Machine-learning estimates, not calculations

According to ML-estimated r2SCAN+rVV10, the Nb3B2(100)/AlP(110) interface (remark: this method failed a lab check: work of separation) has a work of interfacial separation of 2.7 J/m².
According to ML-estimated r2SCAN+rVV10, the YAlO3(100)/InAs(110) interface has a work of interfacial separation of 0.6 J/m².
According to ML-estimated r2SCAN+rVV10, the Cs2ZrCl6(100)/Sr3P2O8(01-12) interface has a work of interfacial separation of 0.3 J/m².
At the ML-estimated r2SCAN+rVV10 level, Cmcm LaRh(111) on I41/amd Mo2N(001) shows a work of interfacial separation of 2.5 J/m².
According to ML-estimated r2SCAN+rVV10, the MoSi2(110)/AlTi4N3(0001) interface has a work of interfacial separation of 5 J/m².
At the ML-estimated r2SCAN+rVV10 level, Pm-3m HoTl(111) on Pnma IrGe(011) shows a work of interfacial separation of 2.9 J/m².
According to ML-estimated r2SCAN+rVV10, I4/mcm Ni2B(101) on P-6m2 MoC(10-10) has a work of interfacial separation of 4.5 J/m².
At the ML-estimated r2SCAN+rVV10 level, the Cu3Sn(001)/MgI2(0001) interface (remark: this method failed a lab check: work of separation) shows a work of interfacial separation of 0.2 J/m².
According to ML-estimated r2SCAN+rVV10, the TiRu(110)/ZnSnAs2(110) interface (remark: this method failed a lab check: work of separation) has a work of interfacial separation of 2.6 J/m².
At the ML-estimated r2SCAN+rVV10 level, the LaRu2(100)/MnPt(001) interface shows a work of interfacial separation of 3.9 J/m².
According to ML-estimated r2SCAN+rVV10, the tetragonal PbTiO3(100)/NaLuS2(10-14) interface has a work of interfacial separation of 1.6 J/m².
According to ML-estimated r2SCAN+rVV10, the MgSc2S4(100)/Bi2TeO6(010) interface has a work of interfacial separation of 1.6 J/m².
At the ML-estimated r2SCAN+rVV10 level, the RbI(100)/Y2Si2O7(110) interface shows a work of interfacial separation of 0.4 J/m².
At the ML-estimated r2SCAN+rVV10 level, the LiO(11-20)/AlP(110) interface shows a work of interfacial separation of 1.5 J/m².
At the ML-estimated r2SCAN+rVV10 level, the Co2FeAl(100)/BaNbO3(110) interface shows a work of interfacial separation of 1.8 J/m².
At the ML-estimated r2SCAN+rVV10 level, the Nb2Se(001)/BiOI(001) interface (remark: this method failed a lab check: work of separation) shows a work of interfacial separation of 0.5 J/m².